Surrogate-model predictions

When Ga interstitial migration in rhombohedral LiTaO₃ (triply positive) is calculated with ML-r2SCAN, the migration barrier is 2.03 eV.
We ran estimated r2SCAN on P interstitial migration in θ-Al₂O₃ (singly positive) and found that its migration barrier is 0.74 eV.
We ran estimated r2SCAN on Al-vacancy-assisted migration of Al-site Ni in fcc Al and found that its migration barrier is 0.93 eV.
We ran ML-predicted r2SCAN on B interstitial migration in zinc-blende ZnTe (triply positive) and found that its migration barrier is 0.89 eV.
When Ga migration by the interstitial mechanism in YF3 (space group Pnma) (orthorhombic, charge +1) is calculated with surrogate r2SCAN, the migration barrier is 0.93 eV.
We ran ML-estimated r2SCAN on Zn interstitial migration in tetragonal ZrO₂ (doubly positive) and found that its migration barrier is 1.68 eV.
When Li migration by the vacancy mechanism in SiC (space group F-43m) (3C, on C's site, paired with a vacancy of C, charge -2) is calculated with estimated r2SCAN, the migration barrier is 4.49 eV.
We ran surrogate r2SCAN on Si-vacancy-assisted migration of Si-site Mg in fluorite-type CoSi₂ and found that its migration barrier is 1.97 eV.
We ran ML-r2SCAN on Y migration by the interstitial mechanism in Ge (space group Fd-3m) (diamond-cubic, charge +3) and found that its migration barrier is 1.32 eV.
We ran ML-estimated r2SCAN on Lu interstitial migration in orthorhombic Si₂N₂O (triply positive) and found that its migration barrier is 1.41 eV.
When Hf interstitial migration in rhombohedral YOF (doubly positive) is calculated with ML-estimated HSE06, the migration barrier is 1.88 eV.
We ran ML-estimated r2SCAN on La interstitial migration in tetragonal SnO (triply positive) and found that its migration barrier is 1.07 eV.
We ran ML-estimated r2SCAN on vanadium interstitial migration in wurtzite BeO (singly positive) and found that its migration barrier is 1.33 eV.
We ran ML-r2SCAN on Nb-vacancy-assisted migration of Nb-site Ge in bcc Nb and found that its migration barrier is 1 eV.
When vanadium migration by the vacancy mechanism in Cu (space group Fm-3m) (fcc, on Cu's site, paired with a vacancy of Cu) is calculated with ML-r2SCAN, the migration barrier is 0.76 eV.
When B interstitial migration in bixbyite Y₂O₃ (triply positive) is calculated with ML-r2SCAN, the migration barrier is 2.05 eV.